Predictions of a model fitted to DFT for known or invented materials (not first-principles results):

- Rh(111)/Al-terminated Ti<sub>3</sub>AlC<sub>2</sub>(0001) interface: ML-r²SCAN+rVV10 (remark: this method failed a lab check) work of separation 4.93 J/m²
- (110)-oriented defect stannite mercury thiogallate surface: ML-DFT (r2SCAN) ionization potential 6.59 eV
- Y2MnTeO8 in Cmmm: ML-hybrid DFT (HSE06) predicted band gap 2.69 eV
- O1 Se3 Th2 in Pc, monoclinic: ML-HSE06+D3 predicted band gap 1.70 eV
- Ti3Ga on Cd2SeTe(001): ML-r²SCAN with HSE06 band edges (remark: this method failed a lab check) electron barrier -0.04 eV
- crystalline V3Zr on amorphous ZrO2: ML-DFT (r2SCAN) (remark: a learned potential made the glass) unrelaxed work of separation 4.31 J/m²
- Co5 Fe3 O24 P6 in P-1, triclinic, Fe_P + P_Fe antisite pair, charge: 0: ML-r²SCAN+U energy to exchange two nearby atoms 2.25 eV
- La5Cr12Cu9Te32 in Immm, (100) surface: ML-r²SCAN+rVV10 surface energy 0.65 J/m²
- O26 Sn7 Ti6 in C2/c, monoclinic: ML-DFT (r2SCAN) mean electron mass 2.03 electron masses
- O4 Pa1 Ti2 in P3m1, trigonal: ML-hybrid DFT (HSE06) predicted band gap 0.04 eV
- Al<sub>0.5</sub>Ga<sub>0.5</sub>As<sub>0.25</sub>Sb<sub>0.75</sub>–AlAs<sub>1−x</sub>Sb<sub>x</sub> (x = 0.4375) heterointerface on a (001) GaAs substrate: ML-HSE06+SOC (remark: this method failed a lab check) electron barrier from the first layer into the second -0.15 eV
- As1 Lu1 Nb1 Pd2 Sb1 in P-4m2, tetragonal, temperature: 300: ML-DFT (r2SCAN) mean lattice thermal conductivity with one isotope of each element at 300 K by the Boltzmann equation in r2SCAN 6.5 W/(m K)
- PtTe<sub>2</sub>–BiOBr monolayer interface: ML-r²SCAN+rVV10 with HSE06 band edges (remark: this method failed a lab check) electron barrier -0.28 eV
- Al14 Be1 Ni16 Si2 Ta1 in Amm2, orthorhombic: ML-DFT (r2SCAN) predicted band gap 0.00 eV
- Pt2 Rh1 Sb1 in P4/mmm, tetragonal: ML-DFT (r2SCAN) energy of formation -0.22 eV per atom
- C<sub>12</sub>H<sub>10</sub>O<sub>2</sub>PbS<sub>2</sub> in P2<sub>1</sub>/c, monoclinic, neutral vacant O site, O-rich: ML-DFT (r2SCAN) defect formation energy 3.50 eV
- MgGa2GeP4 in Pmn21, (120) surface: ML-r²SCAN+rVV10 surface energy 0.88 J/m²
- FeOF in Pmmn: ML-r²SCAN+rVV10 (remark: without LO-TO splitting) top optical phonon 696 cm⁻¹
- Y4Ni3CrO12 in P-1: ML-r²SCAN+U hole mass 2.53 m_e
- BaSr2O3 in P-3m1, La on Sr's site: ML-r²SCAN with HSE06 band edges (remark: further charges may be stable) transition level above valence band (+1/0) 4.11 eV
- AlSb(110) with a TaGe<sub>2</sub> overlayer: ML-DFT (r2SCAN) interface energy 1.22 J/m²
- LiAlAgBSe4 in R-3m: ML-r²SCAN+rVV10 mean electron mass 0.35 electron masses
- a-SiO<sub>2</sub>/a-HfO<sub>2</sub> interface with B–Tm oxide interlayer (cation ratio 50:50): ML-DFT (r2SCAN) (remark: a learned potential made the glass; this method failed a lab check; the HfO2 is largely crystalline) threshold shift -0.191 V
- Hg1 Li1 O8 Pu2 in Cmmm, orthorhombic: ML-r²SCAN+U mean linear thermal expansion at 300 K 9.9 ppm/K
- amorphous lanthanum hafnium yttrium oxynitride (La<sub>0.37</sub>Hf<sub>0.35</sub>Y<sub>0.28</sub>O<sub>1.117</sub>N<sub>0.372</sub>): ML-r²SCAN with HSE06's shift (remark: a learned potential made the glass; this method failed a lab check) predicted Tauc gap 3.53 eV
- VTe<sub>2</sub>–InSe monolayer interface: ML-r²SCAN+rVV10 with HSE06 band edges (remark: this method failed a lab check) electron barrier 0.78 eV
- Al(111) on Y2Si2O7(110) (thortveitite structure): ML-r²SCAN+rVV10 with HSE06 band edges electron barrier 1.79 eV
- InAs<sub>1−x</sub>P<sub>x</sub> (x = 0.4375)–In<sub>x</sub>Al<sub>1−x</sub>As (x = 0.0625) heterointerface on a (001) InP substrate: ML-HSE06+SOC (remark: this method failed a lab check) electron barrier from the first layer into the second 0.64 eV
- film of orthorhombic Y<sub>3</sub>Ge<sub>4</sub>(001) on orthorhombic Ag<sub>3</sub>AsS<sub>4</sub>(010), coincidence cell 2: ML-r²SCAN+rVV10 (remark: this method failed a lab check) work of separation 2.00 J/m²
- In<sub>x</sub>Al<sub>1−x</sub>As (x = 0.4375)–In<sub>x</sub>Al<sub>1−x</sub>As (x = 0.0625) heterointerface on a (001) InP substrate: ML-HSE06+SOC (remark: this method failed a lab check) hole barrier from the first layer into the second 0.06 eV
- ScPaTe4 in R-3m: ML-r²SCANh electronic permittivity 12.2
- amorphous boron indium lanthanum oxynitride (B<sub>0.52</sub>In<sub>0.42</sub>La<sub>0.06</sub>O<sub>1.018</sub>N<sub>0.321</sub>): ML-r²SCAN+rVV10 (remark: a learned potential made the glass) density 4.91 g/cm³